Machine-learning estimates, not calculations

When MoTe$_2$(0001) (P6$_3$/mmc)/LiC(011) (Immm) is calculated with estimated r²SCAN+rVV10, the work of separation is 0.31 J/m².

When ScB$_2$(10$\bar{1}$1) (P6/mmm)/Ta$_2$C(0001) (P$\bar{3}$m1) is calculated with estimated r²SCAN+rVV10, the work of separation is 4.29 J/m².

We ran estimated r²SCAN+rVV10 on AgBr(100) (Fm$\bar{3}$m)/SrGa$_4$O$_7$(110) (C2/c) and found that its work of separation is 0.79 J/m².

We ran estimated r²SCAN+rVV10 on W(110) (Pm$\bar{3}$n)/NbGa$_3$(101) (I4/mmm) and found that its work of separation is 4.94 J/m².

We ran estimated r²SCAN+rVV10 on B$_6$P(10$\bar{1}$1) (R$\bar{3}$m)/PbF$_2$(110) (Fm$\bar{3}$m) and found that its work of separation is 1.23 J/m².

We ran estimated r²SCAN+rVV10 on ZrMo$_2$(110) (Fd$\bar{3}$m)/Ga$_2$Se$_3$(010) (Cc) (remark: this method failed a lab check: work of separation) and found that its work of separation is 2.69 J/m².

We ran estimated r²SCAN+rVV10 on I4/mcm CuAl2(101) on P63/mmc Tm(10-10) and found that its work of separation is 2.93 J/m².

We ran estimated r²SCAN+rVV10 on CuSe$_2$(010) (Pnnm)/NdB$_6$(111) (Pm$\bar{3}$m) and found that its work of separation is 1.05 J/m².

When Hf(10$\bar{1}$0) (P6$_3$/mmc)/TiC(100) (Fm$\bar{3}$m) is calculated with estimated r²SCAN+rVV10, the work of separation is 3.71 J/m².

We ran estimated r²SCAN+rVV10 on TbMg(100) (Pm$\bar{3}$m)/Sr$_2$Ge(100) (Pnma) (remark: this method failed a lab check: work of separation) and found that its work of separation is 1.19 J/m².

When InTe(111) (Fm$\bar{3}$m)/PrMg(110) (Pm$\bar{3}$m) is calculated with estimated r²SCAN+rVV10, the work of separation is 1.77 J/m².

When In(110) (I4/mmm)/ZrPtGe(001) (Pnma) is calculated with estimated r²SCAN+rVV10, the work of separation is 2.28 J/m².

When Zr(0001) (P6$_3$/mmc)/Nb$_4$O$_5$(201) (P4$_2$/nmc) is calculated with estimated r²SCAN+rVV10, the work of separation is 3.32 J/m².

We ran estimated r²SCAN+rVV10 on Fm-3m CaSe(100) on F-43m AlSb(110) and found that its work of separation is 0.5 J/m².

We ran estimated r²SCAN+rVV10 on Pd$_4$S(100) (P$\bar{4}$2$_1$c)/ScB$_2$(0001) (P6/mmm) and found that its work of separation is 4.59 J/m².

We ran estimated r²SCAN+rVV10 on Be(0001) on ZrSiO4(101) (zircon structure) (remark: this method failed a lab check: a work of adhesion's change between two substrates) and found that its work of separation is 1.19 J/m².

We ran estimated r²SCAN+rVV10 on P-6m2 ZrTe(10-11) on Cmcm DyCl3(021) (remark: this method failed a lab check: work of separation) and found that its work of separation is 0.99 J/m².

When Ta$_3$B$_2$(110) (P4/mbm)/CaTe(100) (Fm$\bar{3}$m) is calculated with estimated r²SCAN+rVV10 (remark: this method failed a lab check: work of separation), the work of separation is 1.41 J/m².

We ran estimated r²SCAN+rVV10 on Fm-3m InTe(100) on Pnma YF3(010) (remark: this method failed a lab check: work of separation) and found that its work of separation is 0.33 J/m².

When Ni$_3$Sn$_4$(001) (C2/m)/BaO$_2$(001) (I4/mmm) is calculated with estimated r²SCAN+rVV10 (remark: this method failed a lab check: work of separation), the work of separation is 1.05 J/m².

When W(110) (Im$\bar{3}$m)/BaAg$_5$(0001) (P6/mmm) is calculated with estimated r²SCAN+rVV10, the work of separation is 2.89 J/m².

When Fm-3m NbN(100) on F-43m AlSb(100) is calculated with estimated r²SCAN+rVV10 (remark: this method failed a lab check: work of separation), the work of separation is 1.47 J/m².

We ran estimated r²SCAN+rVV10 on Im-3m Mo(110) on P21212 Pd7Se4(010) and found that its work of separation is 3.43 J/m².

When Pd$_7$Se$_2$(10$\bar{1}$) (P2$_1$/c)/Zr$_3$Ge(100) (P4$_2$/n) is calculated with estimated r²SCAN+rVV10, the work of separation is 4.33 J/m².

We ran estimated r²SCAN+rVV10 on monoclinic BiVO₄(010) on a K₂PtCl₄(001) substrate and found that its work of separation is 0.24 J/m².

We ran estimated r²SCAN+rVV10 on NbP(101) (I4$_1$md)/PtSn(10$\bar{1}$0) (P6$_3$/mmc) and found that its work of separation is 1.83 J/m².

We ran estimated r²SCAN+rVV10 on BP(110) (F$\bar{4}$3m)/Mg$_3$Sb$_2$(01$\bar{1}$1) (P$\bar{3}$m1) and found that its work of separation is 0.94 J/m².

We ran estimated r²SCAN+rVV10 on Ru$_5$Si$_3$(110) (Pbam)/NbSi$_2$(10$\bar{1}$0) (P6$_2$22) and found that its work of separation is 4.25 J/m².

We ran estimated r²SCAN+rVV10 on Cu$_6$Sn$_5$(110) (C2/c)/Sr$_2$Si(001) (Pnma) (remark: this method failed a lab check: work of separation) and found that its work of separation is 1.61 J/m².

We ran estimated r²SCAN+rVV10 on Ba$_2$Nb$_5$O$_9$(001) (P4/mmm)/Yb(100) (Fm$\bar{3}$m) and found that its work of separation is 1.88 J/m².

When CaSb$_2$O$_6$(10$\bar{1}$1) (P$\bar{3}$1m)/Ga$_2$Te$_5$(100) (I4/m) is calculated with estimated r²SCAN+rVV10, the work of separation is 0.38 J/m².

We ran estimated r²SCAN+rVV10 on Mo$_5$Ge$_3$(110) (I4/mcm)/SiO$_2$(100) (I$\bar{4}$2d) (remark: this method failed a lab check: work of separation) and found that its work of separation is 2.55 J/m².